AsO5Ta [P1], Li interstitial (Li_i)
functional: ML-DFT-HSE06
remark: further charges may be stable
(+/0) CTL above the VBM: 4.5 eV

melt-quenched amorphous Si0.79Ti0.21Ox
functional: ML-r2SCAN with HSE06's shift
remark: a learned potential made the glass; this method failed a lab check
predicted band gap energy by the Tauc method: 5.0 eV

melt-quenched amorphous aluminum silicon oxynitride (Al0.54Si0.46O0.829N0.6)
functional: ML-r2SCAN+rVV10
remark: a learned potential made the glass
formation energy per atom: -2.2 eV per atom

Pmn21 Cu2ZnSiS4(010) on P-62m Pd2Si(0001)
functional: ML-r2SCAN+rVV10
remark: this method failed a lab check
separation work: 1.2 J m-2

Co2Si2Th(001) surface [I4/mmm]
functional: ML-RPBE
RPBE adsorption energy of CH3: 0.5 eV

Si0.71875Ge0.28125/In0.1875Ga0.8125As0.75Sb0.25 heterojunction, (110) orientation, at the in-plane lattice constant of GaAs0.5P0.5
functional: ML-HSE06 with spin–orbit coupling
remark: this method failed a lab check
barrier height for electrons going from Si0.71875Ge0.28125 to In0.1875Ga0.8125As0.75Sb0.25: 0.0 eV

C10H12N6O4S2 [P-1], H vacancy hopping, ion charge: 2, path: the easiest
functional: ML-r2SCAN on a learned potential's paths
migration barrier: 0.7 eV

MgO5ScTa(001) surface [C2/c], from the bulk band edges
functional: ML-DFT-r2SCAN
valence band maximum below the vacuum level: 6.9 eV

FeRuSb6 [C2/m], (20-1) surface
functional: ML-RPBE
adsorption energy of atomic chlorine at the GGA-RPBE level: -0.6 eV

MgSrTe2 [R32]
functional: ML-r2SCAN+rVV10
compression modulus: 34 GPa

Al3PdSn2Y3 [P-62m]
functional: ML-DFT-r2SCAN
electron-phonon resistivity at 300 K: 45 uOhm cm

RhV3O9 [C2/c], (100) surface
functional: ML-RPBE
RPBE adsorption energy of CH3: 0.2 eV

melt-quenched amorphous Te-P (25 at.% P, balance Te)
functional: ML-r2SCAN+rVV10
remark: a learned potential made the glass
formation energy per atom: 0.2 eV per atom

Mg2O3Sn [Imm2], O-site vacancy (V_O), at the chemical potential limit most favorable to the defect
functional: ML-r2SCAN with HSE06 band edges
remark: further charges may be stable
formation energy for E_F in the middle of the band gap: 2.1 eV

Fe2S4Tl3(210) surface [Pnma]
functional: ML-DFT-r2SCAN
valence band maximum below the vacuum level: 4.7 eV

AgGa3La6Te14 [P3], temperature: 300
functional: ML-DFT-r2SCAN
direction-averaged phonon thermal conductivity of the isotopically pure crystal at 300 K from the Boltzmann transport equation with r2SCAN: 0.6 W/(m·K)

BaCoNd2O5 [Immm]
functional: ML-HSE06, on the structure from r2SCAN
high-frequency dielectric constant ε_∞: 4.3

Fr2PuSe3 [C2/m]
functional: ML-r2SCAN+rVV10
electron effective mass m*: 13 m₀

TiSi2 (001) (C49 structure) with a Re (0001) overlayer
functional: ML-r2SCAN+rVV10
remark: this method failed a lab check
ideal work of separation (W_sep): 4.5 J m-2

FeH18C16SN3 [P21/m]
functional: ML-r2SCAN+rVV10
remark: without LO-TO splitting
highest-frequency Γ mode without LO–TO splitting: 3294 cm^-1

YF3 (001) (β-YF3 type) with a Sn (100) overlayer
functional: ML-r2SCAN+rVV10 with HSE06 band edges
φ_Bn: 4.4 eV

O6PtSbSc [P-31c], temperature: 300
functional: ML-DFT-r2SCAN
direction-averaged phonon thermal conductivity of the isotopically pure crystal at 300 K from the Boltzmann transport equation with r2SCAN: 18 W/(m·K)

bilayer Cr2Se5
functional: ML-r2SCAN+rVV10
remark: this method failed a lab check
interfacial work of separation: 0.43 J m-2

Fm-3m Xe(100) on Pa-3 MgTe2(100)
functional: ML-r2SCAN+rVV10 with HSE06 band edges
barrier height for holes going from Xe to MgTe2: -2.8 eV

As2Cd2SSr2 [P42/mnm]
functional: ML-r2SCAN+rVV10
compression modulus: 51 GPa

GdNi2SiC [Cmcm], (010) surface
functional: ML-DFT-r2SCAN
work function Φ: 4.0 eV

melt-quenched amorphous Mg0.61Al0.39O1.2
functional: an ML model of a learned potential
mass density: 2.9 g/cm^3

ScRh/Si (001), with Ti segregation
functional: ML-DFT-r2SCAN
specific interfacial energy: 0.3 J m-2

amorphous Sb27Ge13Se60
functional: ML-r2SCAN+D3
remark: a learned potential made the glass
formation energy per atom: -0.2 eV per atom

Hf2Au/GaN (000-1)
functional: ML-r2SCAN with HSE06 band edges
remark: this method failed a lab check
φ_Bn: 0.4 eV

melt-quenched amorphous S0.45W0.4Sb0.09Al0.06
functional: ML-r2SCAN+rVV10
remark: a learned potential made the glass
mass density: 8.9 g/cm^3

Al5In5Mg12SiSn [I-4m2]
functional: ML-DFT-r2SCAN
shear modulus: 24 GPa